Learned estimates of DFT results for real and hypothetical materials (not simulated directly).

With ML-r²SCAN, we obtain for the (112) face of tetragonal NiPdPtZn intermetallic (I-4m2) a surface energy of 1.60 J/m².
Calculations on monoclinic Sr<sub>3</sub>GaSn<sub>3</sub> intermetallic (C2/m) with ML-r²SCAN yield a shear modulus of 22.3 GPa.
Calculations on monoclinic zirconium titanium oxide (ZrTi<sub>2</sub>O<sub>6</sub>) (Cc) with ML-r2SCAN+rVV10 yield a hole mass of 3.5 m_e.
Calculations on cubic B1 K1 Mg1 O3 (P2<sub>1</sub>3) with ML-r²SCAN (remark: without LO-TO splitting) yield a highest zone-center phonon of 1352 cm⁻¹.